Estimated by a model fitted to DFT

With ML-r2SCAN+rVV10, we obtain for WC-type ZrTe(11-20) with an orthorhombic Ag3Sn(100) overlayer a work per unit area to separate the interface into two free surfaces of 1.3 J m⁻².

Calculations on CsCl-type HoRh(110) with a tetragonal Ta2Ni(211) overlayer with ML-r2SCAN+rVV10 yield a work per unit area to separate the interface into two free surfaces of 3.7 J m⁻².

Calculations on C2/m Pt3Si(10-1) on Fd-3m PrPt2(110) with ML-r2SCAN+rVV10 yield a work per unit area to separate the interface into two free surfaces of 3.8 J m⁻².

Calculations on the Ta(110)/B-terminated aluminium diboride-type ScB2(11−21) interface with ML-r2SCAN+rVV10 (remark: this method has passed no lab check, and failed one on pairs that react) yield a reversible work per unit area to separate the interface into two free surfaces of 5.2 J m⁻².